These calculated values have been blurred a little, so none is exact.

Turning to rhombohedral GeSb2Te4(0001)/trigonal CaCd2As2(0001), the approximate r2SCAN+rVV10 work of separation W_sep amounts to 0.62 J/m2.
In approximate PBE0, the complex binding energy (energy released on pairing) for (C_{O}-Zr_{Al}) (q = +7) formed from C_{O} (q = +6) + Zr_{Al} (q = +1) associated with the C_{O}–Zr_{Al} center in alpha-Al2O3 (R-3c) (remark: C_O–Zr_Al(+7) has rearranged away from the named sites; C_O–Zr_Al(+7) may not be converged; the host may rearrange around C_O–Zr_Al(+7); C_O(+6) may not be converged) is about -2.6 eV.
Question: For C migration by the vacancy mechanism in BeO (P63mc, wurtzite, on O's site, paired with a vacancy of O, charge 0), what is the highest transition state energy for dopant hopping in approximate HSE? Answer: 1.4 eV.
The approximate HSE06+SOC result for the barrier height for electrons going from In0.5Al0.125Ga0.375As0.8125P0.1875 to Hg0.1875Zn0.4375Cd0.375S0.4375Se0.375Te0.1875 of the In0.5Al0.125Ga0.375As0.8125P0.1875–Hg0.1875Zn0.4375Cd0.375S0.4375Se0.375Te0.1875 heterointerface, pseudomorphic on InP(110) (remark: this method failed a lab check: barrier for electrons) is about -0.1 eV.
